Machine-learning estimates, not calculations

SiC, interstitial Lu atom [+3], 4H
functional: ML-estimated r2SCAN
activation energy for migration: 2.45 eV